# Machine-learning estimates

Calculations on the Sb$_{3}$Mo–a-SiO$_{2}$ interface with ML-DFT (r2SCAN) (remark: a learned potential made the glass; this method failed a lab check) yield an effective work function of 4.44 eV.